Estimated by a model fitted to DFT

estimated r2SCAN+rVV10 predicts that cubic silver(100) deposited on orthorhombic silver selenate (011) (remark: this method failed a lab check: work of separation) has a work of separation of 1.2 J m-2.
estimated r2SCAN+rVV10 predicts that cubic cesium hexafluorogermanate (110) deposited on cubic tin telluride (110) has a work of separation of 0.3 J m-2.
estimated r2SCAN+rVV10 predicts that rhombohedral nickel subsulfide (10-11) deposited on cubic HfRu(110) has a work of separation of 3 J m-2.
estimated r2SCAN+rVV10 predicts that tetragonal PZT 50/50 (100) [perovskite (110)] deposited on cubic potassium telluride (110) has a work of separation of 0.9 J m-2.
estimated r2SCAN+rVV10 gives cubic iridium(111) deposited on cubic NbRh3(111) a work of separation of 5.8 J m-2.
estimated r2SCAN+rVV10 predicts that tetragonal diplatinum silicide (112) deposited on rhombohedral RbLaO2(10-14) (remark: this method failed a lab check: work of separation) has a work of separation of 1.1 J m-2.
estimated r2SCAN+rVV10 predicts that cubic cesium(111) deposited on cubic Pd13Te3(111) has a work of separation of 1.5 J m-2.
estimated r2SCAN+rVV10 predicts that a thallium(0001) coating on gallium nitride (10−10) (remark: this method failed its lab check) has a work of separation of 0.9 J m-2.